Estimates, from a fitted model

For each compound: ML-estimated bandgap [eV]; ML-estimated volume per atom [Å³ per atom]; ML-estimated thermal conductivity [W/(m K)]; ML-estimated high-frequency dielectric constant; ML-estimated volume modulus [gigapascals]
K2LaF5: 9.31 17.31 1.9 2.1 42
Sr2BaWO6: 3.67 15.35 1.5 4.0 110
Nb₆Na₅Cu₀.₉₂Ag₀.₀₈Se₂₇: 1.11 25.0 1.1 8 27
Rb₃Ta₂IS₁₁: 2.06 27.9 0.76 4.7 17
Rb2InAgBr6: 2.41 32.9 0.54 3.7 24
H₃FeNF₃: 3.48 9.39 2.0 2.3 35
NbAgS₃ (Pnma, orthorhombic): 0.81 18.69 1.1 13 80
Ga0.97Hg0.03Sb0.9Te0.1: 0.68 28.6 5.7 15 56